Rough figures, taken from calculations and perturbed at random

We ran approximate DFT-r2SCAN on Cr<sub>i</sub> diffusion in polar orthorhombic HfO<sub>2</sub> (Pca2<sub>1</sub>, no. 29) (charge state +3, unpaired electrons: 3) and found that its migration energy along [0 0 1] is 3.06 eV.